Formula & Space group & Method & Ratio of absorption cross-section to particle volume for a small sphere suspended in water at wavelengths of 400 to 700 nm [μm²/μm³] \\
\hline
HfGa$_{2}$MgPd$_{4}$ & R$\bar{3}$m, No. 166 & ML-r2SCAN meta-GGA & 20.6 \\
CoNi4Pt3 & I4/mmm & ML-r2SCAN meta-GGA & 12.8 \\